Rough figures, taken from calculations and perturbed at random

According to approximate HSE06, Hf on Si's site next to Mg on Si's site in beta-Si3N4 (P63/m) (remark: the host may rearrange around Hf_Si–Mg_Si(+1)) has a transition level ε(0/+1) measured from the VBM of 0.08 eV.

At the approximate HSE06 level, the complex formed by a P dopant on a Si site and an Y dopant on a Hf site in hafnium(IV) silicate (I41/amd) (remark: some electrons of P_Si–Y_Hf(-4) may be the host's own; P_Si–Y_Hf(-4) may not be converged; some electrons of P_Si(-3) may be the host's own) shows a binding energy Eb for P_Si[-3] + Y_Hf[-1] ⇌ (P_Si-Y_Hf)[-4] (positive if bound) of -0.66 eV.

At the approximate r2SCAN level, Ge migration by the interstitial mechanism in BeO (P63mc) (wurtzite, charge +4) (remark: In r2SCAN another form that isn't compact lies up to 0.2 eV below the one that the barrier counts from) shows an Em (3D) of 2.67 eV.

At the approximate HSE06 level, the complex formed by a Sb dopant on a Sn site and a missing Sn atom in rutile tin(IV) oxide (P42/mnm) (remark: the host may rearrange around Sb_Sn–v_Sn(0); Sb_Sn–v_Sn can rearrange into a lower defect) shows a transition level ε(-2/0) measured from the VBM of 2.61 eV.